{"compound": "ClKRbSeTl", "space_group": "Cmc2_1", "method": "ML-DD-RSH-CAM with spin-orbit coupling", "estimated electronic band gap [eV]": 2.5}
{"compound": "Sb (0001)/B-ended CuAl2-type Ta2B (001) interface", "method": "ML-r2SCAN+rVV10", "remark": "this method failed a lab check", "ideal work of separation (W_sep) [J m-2]": 1.4}
{"compound": "AlGaO7Pd2", "space_group": "C2/c", "system": "300 K", "method": "ML-r²SCAN", "κL (isotopically pure) [W/(m K)]": 22}
{"compound": "Bi3CuS7Sn", "space_group": "P6_3", "system": "As(S) defect", "method": "ML-HSE", "remark": "further charges may be stable", "(0/-) acceptor level above the valence band [eV]": 0.5}
{"compound": "MgO2Se2Y2", "space_group": "R-3m", "method": "ML-r2SCAN+rVV10", "hole mass [mₑ]": 0.9}
{"compound": "Fe13Pd3", "space_group": "Amm2", "method": "ML-r²SCAN", "bulk elastic modulus [GPa]": 175}
{"compound": "C3Cr2Sc2", "space_group": "C2/m", "system": "neutral V(Cr) defect, chromium-rich environment", "method": "ML-r²SCAN", "E_f [eV]": 3.1}
{"compound": "Y5BiIr3I3Cl", "space_group": "P-3m1", "system": "(10-13) surface", "method": "ML-r²SCAN", "work function φ [eV]": 3.8}
{"compound": "Ba2Au7Ga2", "space_group": "C2/m", "system": "neutral Au vacancy, Au-rich", "method": "ML-r²SCAN", "E_f [eV]": 0.5}
{"compound": "Al4CuPt2(01-15) surface", "space_group": "R-3m", "method": "ML-r²SCAN", "surface energy [J m-2]": 1.5}
{"compound": "Sc3Nb2Cu3Ag2S10", "space_group": "R3m", "system": "Cu migration by the vacancy mechanism, charge: 2, path: the easiest", "method": "ML-r2SCAN on a learned potential's paths", "diffusion energy barrier [eV]": 0.7}
{"compound": "ferric selenate(10-14) surface", "space_group": "R-3", "system": "from the bulk band edges", "method": "ML-HSE", "VBM depth below vacuum [eV]": 9.7}
{"compound": "K6O7Si2", "space_group": "P2_1/c", "system": "Cl(O) defect", "method": "ML-r2SCAN with HSE06 band edges", "remark": "further charges may be stable", "(+/0) donor level above the valence band [eV]": 4.1}
{"compound": "AlGa2S2Se2", "space_group": "Pnnm", "method": "ML-r2SCAN+rVV10", "shear modulus G [GPa]": 23}
{"compound": "TeO2 (110) [P4_12_12] grown on ZnGeP2 (110) [I-42d]", "method": "ML-r2SCAN+rVV10 with HSE06 band edges", "hole barrier from the film into the substrate [eV]": -1.7}
{"compound": "Al4Mg8N9O3", "space_group": "Cmc2_1", "system": "O(i) defect", "method": "ML-r2SCAN with HSE06 band edges", "remark": "further charges may be stable", "(+/0) donor level above the valence band [eV]": 0.4}
{"compound": "MoSe2 monolayer supported on Cd (0001)", "method": "ML-r2SCAN+rVV10", "work of adhesion W_adh for rigid separation [J m-2]": 0.5}
{"compound": "MnTi5(111) surface", "space_group": "Cmmm", "method": "ML-r²SCAN", "work function φ [eV]": 3.6}
{"compound": "C2/m NbAs2(20-1) on R-3m CsICl2(11-20)", "method": "ML-r2SCAN+rVV10", "remark": "this method failed a lab check", "separation work [J m-2]": 0.6}
{"compound": "SnTa7W6", "space_group": "P-3m1", "method": "ML-GGA-PBEsol", "electrical resistivity at 300 K [uOhm cm]": 22}
{"compound": "MnClF", "space_group": "P-1", "method": "ML-r2SCAN+rVV10", "ΔEf [eV atom⁻¹]": -2.3}
{"compound": "As4HgIn4Se", "space_group": "R3m", "system": "La(Hg) defect", "method": "ML-HSE", "remark": "further charges may be stable", "(+/0) donor level above the valence band [eV]": 0.3}
{"compound": "KSbZn", "space_group": "P4/nmm", "method": "ML-r²SCAN", "r2SCAN high-frequency relative permittivity": 9}
{"compound": "AlP/In0.8125Al0.1875As heterojunction grown on In0.75Al0.25As(110)", "method": "ML-HSE06+SOC", "remark": "this method failed a lab check", "electron barrier from the first layer into the second layer [eV]": -0.2}
{"compound": "Ho6NiSe5", "space_group": "C2/m", "method": "ML-DFT-LDA", "bulk elastic modulus [GPa]": 85}
{"compound": "ZnZrBOx glass (Zn:Zr:B = 72:23:5)", "method": "ML-r²SCAN", "remark": "a learned potential made the glass", "DC dielectric constant": 16}
{"compound": "AgAuF4 (110) [I4/mcm]/LaYO3 (100) [Pnma] interface", "method": "ML-r2SCAN+rVV10", "remark": "this method failed a lab check", "separation work [J m-2]": 1.5}
{"compound": "Hf (10-10) [P6_3/mmc] contact to CuBSe2 (110) [I-42d]", "method": "ML-r2SCAN+rVV10 with HSE06 band edges", "remark": "this method failed a lab check", "n-type barrier height [eV]": 1.2}
{"compound": "AlGa5O9", "space_group": "P-3", "method": "ML-r2SCAN+rVV10", "shear modulus G [GPa]": 111}
{"compound": "Lu2Sn2O7", "space_group": "Fd-3m", "system": "Lu and Sn on each other's sites, charge: 0", "method": "ML-r²SCAN", "formation energy of a close antisite pair [eV]": 2.7}
{"compound": "AgS4Y6", "space_group": "C2/m", "method": "ML-r²SCAN", "estimated electronic band gap [eV]": 0.0}
{"compound": "LaFe9Si4", "space_group": "I4/mcm", "system": "Fe and Si on each other's sites, charge: 0", "method": "ML-r²SCAN", "formation energy of a close antisite pair [eV]": 0.7}